Values estimated by a neural network for real and hypothetical materials:

We ran ML-r2SCAN+U on BaCo2O8Ta (P1, #1) and found that its mean electron mass is 13 electron masses.